Predictions of a model fitted to DFT for materials that may not exist (not calculations).

ML-hybrid DFT (HSE06) run on chromium vanadium fluoride (CrVF4) (C2/m) finished: estimated band gap = 2.44 eV
ML-hybrid DFT (HSE06) run on NiAl3O6 (P63/mmc) finished: estimated band gap = 1.83 eV
ML-DFT (r2SCAN) run on amorphous (SrO)0.552(SiO2)0.343(Al2O3)0.105 (remark: a learned potential made the glass) finished: formation energy = -3.20 eV/atom
ML-r2SCAN+rVV10 run on amorphous (SrO)0.59(WO3)0.41 (remark: a learned potential made the glass) finished: formation energy = -2.87 eV/atom
ML-r2SCAN+rVV10 run on Rb3Ti3ZnInBi5 (P4/nmm) finished: formation energy = -0.37 eV/atom
ML-r2SCAN0 run on bismuth calcium oxide (Bi4Ca3O9) (Cm) finished: static dielectric constant = 23.3
ML-DFT (r2SCAN) run on intermetallic La2SrPd4Sn3 (P-4m2) finished: estimated band gap = 0.00 eV
ML-DFT (r2SCAN) run on copper calcium lanthanum oxide (Cu2CaLa2O6) (P21/c) finished: estimated band gap = 1.02 eV